Learned estimates of DFT results.

With ML-r2SCAN+rVV10, we obtain for a-Sb₃₈Ge₃₅Se₂₇ (remark: a learned potential made the glass) a formation energy per atom (E_form) of 0.02 eV per atom.
With ML-r2SCAN+rVV10, we obtain for amorphous Te15Ga9Se76 (remark: a learned potential made the glass) a formation energy per atom (E_form) of -0.06 eV per atom.
Calculations on a-Al₂O₃-HfO₂-SiO₂-Nb₂O₅ (molar ratio 46.3:31.3:19.4:3) with ML-r2SCAN+rVV10 (remark: a learned potential made the glass) yield a formation energy per atom (E_form) of -3.28 eV per atom.
With ML-r2SCAN+rVV10, we obtain for a-Te₇₂Se₂₈ (remark: a learned potential made the glass) a formation energy per atom (E_form) of 0.11 eV per atom.
Calculations on amorphous As oxynitride with 13% N with ML-r2SCAN+rVV10 (remark: a learned potential made the glass) yield a formation energy per atom (E_form) of -1.35 eV per atom.
With ML-r2SCAN+rVV10, we obtain for a-Sc₂O₃-TeO₂ (molar ratio 48.1:51.9) (remark: a learned potential made the glass) a formation energy per atom (E_form) of -2.73 eV per atom.
Calculations on a-SnO₂-In₂O₃-Ga₂O₃ (19.3 mol% In₂O₃ and 18.6 mol% Ga₂O₃, balance SnO₂) with ML-r2SCAN+rVV10 (remark: a learned potential made the glass) yield a formation energy per atom (E_form) of -1.82 eV per atom.
Calculations on Ni₇₃Co₁₉P₈ amorphous alloy with ML-DFT (r2SCAN) (remark: a learned potential made the glass) yield a formation energy per atom (E_form) of 0.00 eV per atom.
With ML-r2SCAN+rVV10, we obtain for a-TeO₂-SiO₂ (26 mol% SiO₂, balance TeO₂) (remark: a learned potential made the glass) a formation energy per atom (E_form) of -1.54 eV per atom.
With ML-r2SCAN+rVV10, we obtain for amorphous Hf90Bi6As4 oxide (remark: a learned potential made the glass) a formation energy per atom (E_form) of -3.54 eV per atom.
Calculations on amorphous In13Ge15Te63S9 with ML-r2SCAN+rVV10 (remark: a learned potential made the glass) yield a formation energy per atom (E_form) of -0.10 eV per atom.
Calculations on a-Hf₀.₇₆Y₀.₁₉La₀.₀₅O₁.₂₈N₀.₄ with ML-r2SCAN+rVV10 (remark: a learned potential made the glass) yield a formation energy per atom (E_form) of -3.25 eV per atom.